ML estimates for possibly hypothetical materials (not simulated directly)

Ga5C3N (P-3m1) by ML-r2SCAN meta-GGA → average linear thermal expansivity at T = 300 K 6.7 10⁻⁶/K
Al7BN8 (Cm) by ML-r2SCAN meta-GGA → average linear thermal expansivity at T = 300 K 3.7 10⁻⁶/K
Cs3NaZr18Sc4Se26 (Cmcm) by ML-r²SCAN, quasi-harmonic to first order → mean linear thermal expansion coefficient at 300 K from r2SCAN 12.3 10⁻⁶/K
Ni9Ga2As (P4/mmm) by ML-r²SCAN+rVV10 → average linear thermal expansivity at T = 300 K 11.7 10⁻⁶/K
CuBS₂ (R3̄m) by ML-r²SCAN+rVV10 → average linear thermal expansivity at T = 300 K 11.5 10⁻⁶/K
Sm21Y7Bi5S36 (P1) by ML-r²SCAN, quasi-harmonic to first order → mean linear thermal expansion coefficient at 300 K from r2SCAN 9.6 10⁻⁶/K
Al₂HgBa₃O₅Te (P2₁3) by ML-r2SCAN meta-GGA → average linear thermal expansivity at T = 300 K 12.5 10⁻⁶/K
Pa₃P₄BrO₁₅ (R32) by ML-r²SCAN, quasi-harmonic to first order → mean linear thermal expansion coefficient at 300 K from r2SCAN 3.3 10⁻⁶/K
Nb₆Si (R3̄m) by ML-r²SCAN, quasi-harmonic to first order → mean linear thermal expansion coefficient at 300 K from r2SCAN 6.8 10⁻⁶/K
Th3P4-type Nd₃Te₄ by ML-r²SCAN, quasi-harmonic to first order → mean linear thermal expansion coefficient at 300 K from r2SCAN 20.7 10⁻⁶/K
NiRh₂ (Cmcm) by ML-r²SCAN, quasi-harmonic to first order → mean linear thermal expansion coefficient at 300 K from r2SCAN 10.0 10⁻⁶/K
TiCr₃N (Pm3̄m) by ML-r2SCAN meta-GGA → average linear thermal expansivity at T = 300 K 7.7 10⁻⁶/K
Li₁₂Si₇Ni₁₆As (P3̄m1) by ML-r2SCAN meta-GGA → average linear thermal expansivity at T = 300 K 17.1 10⁻⁶/K
Mn₇Ru (Im3̄m) by ML-r²SCAN, quasi-harmonic to first order → mean linear thermal expansion coefficient at 300 K from r2SCAN 13.7 10⁻⁶/K
MgZn2Ga8Ag5Pt2 (Cm) by ML-r²SCAN+rVV10, quasi-harmonic to first order → mean linear thermal expansion coefficient at 300 K from r2SCAN 17.3 10⁻⁶/K
Al₂ScSi₃N₇ (I4̄m2) by ML-r2SCAN meta-GGA → average linear thermal expansivity at T = 300 K 2.4 10⁻⁶/K
Cu₁₀ErSc (Pmmm) by ML-r²SCAN, quasi-harmonic to first order → mean linear thermal expansion coefficient at 300 K from r2SCAN 14.0 10⁻⁶/K
Ti₂CBi₂ (R3̄m) by ML-r²SCAN, quasi-harmonic to first order → mean linear thermal expansion coefficient at 300 K from r2SCAN 12.1 10⁻⁶/K
Zn₂Sr₃Ba₈Si₃ (P1̄) by ML-r²SCAN, quasi-harmonic to first order → mean linear thermal expansion coefficient at 300 K from r2SCAN 17.8 10⁻⁶/K
GaMnPd₂ (Fm3̄m) by ML-r2SCAN meta-GGA → average linear thermal expansivity at T = 300 K 15.0 10⁻⁶/K
Cs3AgO (Pnnm) by ML-r²SCAN, quasi-harmonic to first order → mean linear thermal expansion coefficient at 300 K from r2SCAN 30.3 10⁻⁶/K
yttrium diselenide (P3̄m1) by ML-r²SCAN+rVV10 → average linear thermal expansivity at T = 300 K 13.4 10⁻⁶/K
MnFeGa (P3m1) by ML-r²SCAN, quasi-harmonic to first order → mean linear thermal expansion coefficient at 300 K from r2SCAN 15.9 10⁻⁶/K
Hf₃AsN₃ (P3̄1m) by ML-r²SCAN, quasi-harmonic to first order → mean linear thermal expansion coefficient at 300 K from r2SCAN 7.0 10⁻⁶/K